Crystal	Space group	Method	Birefringence at 589 nm
Tl2TaF7	C2/c	ML-r²SCAN shifted to the HSE06 gap	0.041
Sr4FeCu2GeTe2Se6	I-42m	ML-r²SCAN+rVV10 shifted to the HSE06 gap	0.49
Cs3RbAu4	Pmmm	ML-r²SCAN shifted to the HSE06 gap	0.030
SrIn2CoF8	P-1	ML-r²SCAN+U shifted to the HSE06 gap	0.127
SrIn2CrH8	P-1	ML-r²SCAN+U shifted to the HSE06 gap	0.49
Cr5Bi3Te3S9	P21	ML-r²SCAN shifted to the HSE06 gap	0.50
PdAs2O6	Pmna	ML-r²SCAN shifted to the HSE06 gap	0.136
Lu2TiO5	Pnma	ML-r²SCAN+U shifted to the HSE06 gap	0.032
Rb2NpKS4	P2/m	ML-r²SCAN+rVV10 shifted to the HSE06 gap	0.64
NaP2	C2/m	ML-r²SCAN shifted to the HSE06 gap	0.84
BaRe2O8	C2/m	ML-r²SCAN shifted to the HSE06 gap	0.045
Pb2SeI2	R-3m	ML-r²SCAN+rVV10 shifted to the HSE06 gap	0.170
La2CuSiO6	P21/m	ML-r²SCAN shifted to the HSE06 gap	0.182
TlBi(CrO4)2	R-3	ML-r²SCAN shifted to the HSE06 gap	0.042
Al4Ag4TeSe3S4	C2/c	ML-r²SCAN+rVV10 shifted to the HSE06 gap	0.101
MnZr(SO4)(OH)	P21/m	ML-r²SCAN shifted to the HSE06 gap	0.059
CaMn3O7	R-3	ML-r²SCAN+U shifted to the HSE06 gap	0.29
C16H16IMnN2S3	P21	ML-r²SCAN+rVV10 shifted to the HSE06 gap	0.210
Cs2KIn2BiO6	P21/c	ML-r²SCAN shifted to the HSE06 gap	0.061
ZnThS3	Cmcm	ML-r²SCAN shifted to the HSE06 gap	0.078
CsKSnS3	C2/m	ML-r²SCAN+rVV10 shifted to the HSE06 gap	0.129
Eu2Cl3Br	P3m1	ML-r²SCAN+rVV10 shifted to the HSE06 gap	0.042
K2Rb2BaSb2	R-3m	ML-r²SCAN+rVV10 shifted to the HSE06 gap	0.30
In2W3O12	Pbcn	an ML model of an independent-particle absorption spectrum (r²SCAN, shifted to HSE06's gap)	0.0068